Estimated by a model fitted to DFT

estimated HSE06 run on BN (space group F-43m), Mo on B's site next to Si on B's site finished: binding energy of the complex (positive if bound) for (Mo(B)-Si(B))⁺ formed from Mo(B)⁰ + Si(B)⁺ = 0.33 eV
ML-HSE06 run on beta-Ga₂O₃, C-vacancy pair (C(O)–Vac(Ga)) finished: binding energy of the complex (positive if bound) for (C(O)-Vac(Ga))³⁻ formed from C(O)⁰ + Vac(Ga)³⁻ = 0.29 eV
ML-estimated HSE06 run on 4H-SiC, B on C's site next to Mn on C's site finished: binding energy of the complex (positive if bound) for EF at the VBM = 1 eV
ML-estimated HSE06 run on AlN, C-Mg pair (C(Al)–Mg(Al)) finished: binding energy of the complex (positive if bound) for (C(Al)-Mg(Al))⁰ formed from C(Al)⁺ + Mg(Al)⁻ = 0.82 eV
ML-estimated HSE06 run on zinc-blende InP (space group F-43m), Sn on In's site next to interstitial Be finished: binding energy of the complex (positive if bound) for (Sn(In)-Beᵢ)⁺ formed from Sn(In)⁺ + Beᵢ⁰ = 0.3 eV
ML-predicted HSE06 run on monoclinic HfO₂, Ba-C pair (Ba(Hf)–C(Hf)) finished: binding energy of the complex (positive if bound) for Fermi level at the host's own trapped hole's level = 1.05 eV
ML-HSE06 run on tetragonal SrTiO₃ (space group I4/mcm, No. 140), La-N pair (La(Sr)–Nᵢ) finished: binding energy of the complex (positive if bound) for (La(Sr)-Nᵢ)⁺ formed from La(Sr)⁺ + Nᵢ⁰ = -0.04 eV
ML-estimated HSE06 run on cubic CaF₂ (space group Fm3̄m, No. 225), Mo-vacancy pair (Mo(Ca)–Vac(F)) finished: binding energy of the complex (positive if bound) for (Mo(Ca)-Vac(F))³⁺ formed from Mo(Ca)²⁺ + Vac(F)⁺ = -0.9 eV
ML-HSE06 run on zinc-blende ZnSe (space group F-43m), interstitial F next to interstitial H finished: binding energy of the complex (positive if bound) for (Fᵢ-Hᵢ)⁰ formed from Fᵢ⁻ + Hᵢ⁺ = 0.96 eV
ML-predicted HSE06 run on cubic Sc₂O₃ (space group Ia3̄, No. 206), Al-vacancy pair (Al(Sc)–Vac(O)) finished: binding energy of the complex (positive if bound) for (Al(Sc)-Vac(O))⁻ formed from Al(Sc)⁰ + Vac(O)⁻ = 0.12 eV
ML-HSE06 run on α-Al₂O₃ (space group R3̄c, No. 167), C-Sr pair (C(O)–Sr(Al)) finished: binding energy of the complex (positive if bound) for EF at the CBM = -0.58 eV
surrogate HSE06 run on 2H-WS₂, C-Li pair (C(W)–Liᵢ) finished: binding energy of the complex (positive if bound) for (C(W)-Liᵢ)⁻ formed from C(W)²⁻ + Liᵢ⁺ = 1.62 eV
estimated HSE06 run on cubic Y₂O₃ (space group Ia3̄, No. 206), vacancy-Be pair (Vac(O)–Beᵢ) finished: binding energy of the complex (positive if bound) for (Vac(O)-Beᵢ)⁻ formed from Vac(O)⁻ + Beᵢ⁰ = 0.67 eV
ML-estimated HSE06 run on GaN, Mn-Nb pair (Mn(Ga)–Nb(Ga)) finished: binding energy of the complex (positive if bound) for (Mn(Ga)-Nb(Ga))⁰ formed from Mn(Ga)⁻ + Nb(Ga)⁺ = 0.88 eV
surrogate HSE06 run on 2H-MoS₂, Ta-Fe pair (Ta(Mo)–Feᵢ) finished: binding energy of the complex (positive if bound) for (Ta(Mo)-Feᵢ)⁺ formed from Ta(Mo)⁻ + Feᵢ²⁺ = 0.99 eV
estimated HSE06 run on bixbyite In₂O₃, Zr-Mn pair (Zr(In)–Mnᵢ) finished: binding energy of the complex (positive if bound) for (Zr(In)-Mnᵢ)²⁺ formed from Zr(In)⁺ + Mnᵢ⁺ = -0.28 eV
ML-predicted HSE06 run on rutile TiO₂, Fe-La pair (Fe(Ti)–La(Ti)) finished: binding energy of the complex (positive if bound) for neutral defects = 0.53 eV
ML-predicted HSE06 run on rhombohedral LaAlO₃, N-Si pair (N(O)–Si(Al)) finished: binding energy of the complex (positive if bound) for (N(O)-Si(Al))⁴⁺ formed from N(O)³⁺ + Si(Al)⁺ = -0.38 eV
ML-HSE06 run on monoclinic ordered Hf₀.₅Zr₀.₅O₂ (space group Pc, No. 7), W-K pair (W(Zr)–Kᵢ), an ordered alloy finished: binding energy of the complex (positive if bound) for (W(Zr)-Kᵢ)²⁻ formed from W(Zr)³⁻ + Kᵢ⁺ = 1.05 eV
estimated HSE06 run on zinc-blende Si₀.₅Ge₀.₅, B-Se pair (B(Ge)–Se(Ge)), an ordered alloy finished: binding energy of the complex (positive if bound) for (B(Ge)-Se(Ge))⁺ formed from B(Ge)⁻ + Se(Ge)²⁺ = 0.47 eV
surrogate HSE06 run on diamond-cubic Ge (space group Fd-3m), Bi on Ge's site next to Zn on Ge's site finished: binding energy of the complex (positive if bound) for neutral defects = 1.55 eV
ML-predicted HSE06 run on beta-Si₃N₄, Hf-vacancy pair (Hf(Si)–Vac(Si)) finished: binding energy of the complex (positive if bound) for (Hf(Si)-Vac(Si))⁻ formed from Hf(Si)⁰ + Vac(Si)⁻ = 1.49 eV
ML-HSE06 run on quartz (SiO₂) (space group P3₂21, No. 154), Sc-vacancy pair (Sc(Si)–Vac(Si)) finished: binding energy of the complex (positive if bound) for (Sc(Si)-Vac(Si))⁻ formed from Sc(Si)⁻ + Vac(Si)⁰ = 2.14 eV
ML-estimated HSE06 run on monoclinic ZrO₂, Al-I pair (Al(Zr)–I(O)) finished: binding energy of the complex (positive if bound) for (Al(Zr)-I(O))⁴⁺ formed from Al(Zr)⁺ + I(O)³⁺ = 2.28 eV